Estimates for ideal, clean interfaces

When Pm-3m Cu3Au(111) on P63/mcm Ta5N6(0001) is calculated with ML-r2SCAN+rVV10, the work of separation is 2.69 J/m².
When NaYS₂(101̄1) with a MoC(101̄0) overlayer is calculated with ML-r2SCAN+rVV10 (remark: this method failed a lab check: work of separation), the work of separation is 0.46 J/m².
When Ti₅Al₂C₃(0001) with a Sn(110) overlayer is calculated with ML-r2SCAN+rVV10, the work of separation is 3.28 J/m².
We ran ML-r2SCAN+rVV10 on a Ti(0001) coating on PtCoO₂(112̄0) (remark: this method has passed no lab check, and failed one on pairs that react) and found that its work of separation is 5.2 J/m².
When P-3m1 Sb2Te(0001) on Pbcn AlTaO4(010) is calculated with ML-r2SCAN+rVV10 (remark: this method failed a lab check: work of separation), the work of separation is 0.34 J/m².
We ran ML-r2SCAN+rVV10 on NdB₃O₆(101̄) with a Ca₃WO₆(010) overlayer and found that its work of separation is 1.09 J/m².
We ran ML-r2SCAN+rVV10 on CuGaS₂(110) with a GdGaO₃(100) overlayer and found that its work of separation is 1.27 J/m².
We ran ML-r2SCAN+rVV10 on NiAl(111) with a TiSi₂(001) [Fddd] overlayer and found that its work of separation is 3.74 J/m².
When MgV₂O₆(001) with a Ti₅Se₄(100) overlayer is calculated with ML-r2SCAN+rVV10 (remark: this method failed a lab check: work of separation), the work of separation is 0.94 J/m².
We ran ML-r2SCAN+rVV10 on Fm-3m VH2(111) on I4/mcm Nb5Ge3(101) and found that its work of separation is 2.78 J/m².
We ran ML-r2SCAN+rVV10 on Pbcn V2C(010) on Pnma GdAlO3(110) (remark: this method failed a lab check: work of separation) and found that its work of separation is 2.82 J/m².
When Pm-3m LaPd3(110) on Pnma SrHfO3(001) is calculated with ML-r2SCAN+rVV10 (remark: this method failed a lab check: work of separation), the work of separation is 1.89 J/m².
We ran ML-r2SCAN+rVV10 on Al(111) on WO3(−101) (monoclinic tungsten trioxide structure) (remark: this method failed a lab check: a work of adhesion's change between two substrates) and found that its work of separation is 1.18 J/m².
We ran ML-r2SCAN+rVV10 on Na₃As(101̄0) with an YH₂(110) overlayer (remark: this method failed a lab check: work of separation) and found that its work of separation is 0.86 J/m².
We ran ML-r2SCAN+rVV10 on SrWO₄(001) with a SrN₂O₆(100) overlayer and found that its work of separation is 0.62 J/m².
When PbTe(100) with a Nb₂₁S₈(100) overlayer is calculated with ML-r2SCAN+rVV10 (remark: this method failed a lab check: work of separation), the work of separation is 1.79 J/m².
We ran ML-r2SCAN+rVV10 on W(110) on N-ended Ti3AlN(001) (antiperovskite structure) (remark: this method has passed no lab check, and failed one on pairs that react) and found that its work of separation is 4.05 J/m².
We ran ML-r2SCAN+rVV10 on Ag(100) with a Nb₅Si₃(110) overlayer and found that its work of separation is 2.51 J/m².
We ran ML-r2SCAN+rVV10 on Pm-3m Sc3InN(111) on Fm-3m Cu(110) and found that its work of separation is 3.06 J/m².
When Im-3m Fe(100) on I41/amd Mo2N(100) is calculated with ML-r2SCAN+rVV10, the work of separation is 3.84 J/m².
We ran ML-r2SCAN+rVV10 on hexagonal ZnS(0001)A with a NiTe₂(0001) overlayer (remark: this method failed a lab check: work of separation) and found that its work of separation is 0.31 J/m².
When K₃AuO(100) with a MgSiN₂(010) overlayer is calculated with ML-r2SCAN+rVV10, the work of separation is 0.71 J/m².
When Cr₂O₃(011̄2) with a Nb₂Se₃(101̄) overlayer is calculated with ML-r2SCAN+rVV10 (remark: this method failed a lab check: work of separation), the work of separation is 0.78 J/m².
When Pd₃Te₂(021) with a ZrTe₂(0001) overlayer is calculated with ML-r2SCAN+rVV10, the work of separation is 0.72 J/m².